Estimated by a model fitted to DFT

formula, symmetry, case, functional, remark, (-/2-) level's depth below the conduction band minimum [eV]
polar orthorhombic hafnium oxide, "Pca21, orthorhombic", Sn dopant on a Hf site neighboring a Ta dopant on a Hf site, ML-estimated HSE06 hybrid DFT, shallow levels aren't counted, 1.12